ML-r2SCAN+U and HSE06 predicts that Rb17Fe5O16 (P1) has a static dielectric constant of 10. ML-DFT (r2SCAN) gives Na₁₄SrCu₇Ag₂O₁₆ (I4/mmm, tetragonal) a static dielectric constant of 9. ML-DFT (r2SCAN) predicts that CsZr₂(TaO₄)₃ (Fm3̄m, cubic) has a static dielectric constant of 55. ML-r2SCAN and r2SCAN+rVV10 gives CaScGaS4 (Imma) a static dielectric constant of 14. ML-r2SCAN and r2SCAN+rVV10 gives SiTeS (P2₁/c, monoclinic) a static dielectric constant of 7. ML-DFT (r2SCAN) gives Ho2Ge2O7 (P-1) a static dielectric constant of 13. ML-r2SCAN+U and HSE06 predicts that Fe₂Ti₃O₈ (C2/m, monoclinic) has a static dielectric constant of 40. ML-DFT (r2SCAN) gives Sr₃TlScO₆ (R3̄c, rhombohedral) a static dielectric constant of 17. ML-r2SCAN+U and HSE06 predicts that LiMnTiO₄ (C2/c, monoclinic) has a static dielectric constant of 23. ML-HSEsol predicts that Pb₂TeI₂ (C2/m, monoclinic) has a static dielectric constant of 32. ML-DFT (r2SCAN) predicts that Mg₉Si₅ (R3̄, rhombohedral) has a static dielectric constant of 40. ML-hybrid DFT (HSE06) gives Ca₃Y₂O₇ (P3, trigonal) a static dielectric constant of 14.